Machine-learning estimates, not calculations

Crystal; Symmetry; System; Theory; Result
monoclinic HfO2; -; interstitial O atom next to a single Ba atom replacing Hf; ML-HSE06; binding energy of the complex formed via Ba_Hf(-2) + O_i(0) → Ba_Hf–O_i(-2) 0.97 eV
4H-SiC; P63mc; complex of Ge on the C site and the C vacancy; ML-estimated HSE06; binding energy of the -2 complex 1.33 eV
quartz (SiO2); P3221; 1NN complex of the N_O substitutional defect with an interstitial Cu atom; estimated HSE06; reaction energy gain for N_O(-1) + Cu_i(-1) → N_O–Cu_i(-2) -0.25 eV
zinc-blende GaAs; -; As_Ga-Mn_i pair; ML-HSE06; binding energy when E_F lies at mid-gap 0.74 eV
germanium; -; Zn occupying one Ge site immediately neighbouring the Co interstitial; ML-HSE06; binding energy (positive if they attract) (Zn_Ge(-2) + Co_i(+1) → Zn_Ge–Co_i(-1)) 0.77 eV
wurtzite GaN; P63mc; Cu atom occupying a Ga site beside Cd on the Ga site; ML-predicted HSE06; neutral complex dissociation energy 0.41 eV
monoclinic ZrO2; -; W-on-Zr substitution next to the Al_Zr substitutional defect; ML-predicted HSE06; binding energy (positive if they attract) (Fermi level at mid-gap) 0.74 eV
Hf0.5Zr0.5O2 in hafnia's polar orthorhombic form, with Hf and Zr in alternate (001) planes; -; B_Hf-Ta_Hf complex; ML-predicted HSE06; reaction energy gain for B_Hf(0) + Ta_Hf(+1) → B_Hf–Ta_Hf(+1) 0.31 eV
beta-Si3N4; -; Te_N-H_i complex; estimated HSE06; binding energy (positive if they attract) (Te_N(+1) + H_i(+1) → Te_N–H_i(+2)) -0.44 eV
cuprite Cu2O; -; Si on O's site next to interstitial Cu; ML-HSE06; binding energy when E_F lies at mid-gap 0.6 eV
hexagonal La2O3; P-3m1; complex formed by the vanadium interstitial and a substitutional sodium impurity at the lanthanum site; surrogate HSE06; pairing energy (positive means attraction) for (Na_La–vanadium_i)× from Na_La′′ + vanadium_i•• 1.22 eV
wurtzite ZnO; -; copper in place of one zinc atom next to molybdenum substituting for zinc; ML-predicted HSE06; binding energy of the neutral pair 0.57 eV